Surrogate-model predictions

cubic Fe(110) on orthorhombic Ag2GeS3(100) / ML-predicted r2SCAN+rVV10 (remark: this method failed a lab check: work of separation) / separation work 1.94 J/m2
P-3m1 Ta2C(01-11) on Fm-3m Pd(110) / ML-predicted r2SCAN+rVV10 / separation work 4.42 J/m2
L12 ThRh3(100) on tetragonal PbClF(001) / ML-predicted r2SCAN+rVV10 (remark: this method failed a lab check: work of separation) / separation work 1.16 J/m2
cubic HoTl(111) on orthorhombic OsP2(010) / ML-predicted r2SCAN+rVV10 (remark: this method failed a lab check: work of separation) / separation work 2.63 J/m2
rhombohedral BaNiF6(10-10) on orthorhombic GeS(100) / ML-predicted r2SCAN+rVV10 / separation work 0.45 J/m2
L12 HfIr3(111) on fcc Al(110) / ML-predicted r2SCAN+rVV10 / separation work 4.03 J/m2
rutile RuO2(100) on chalcopyrite AgInTe2(110) / ML-predicted r2SCAN+rVV10 (remark: this method failed a lab check: work of separation) / separation work 0.89 J/m2
cubic C(111) on monoclinic Ca3V2O8(100) / ML-predicted r2SCAN+rVV10 / separation work 1.12 J/m2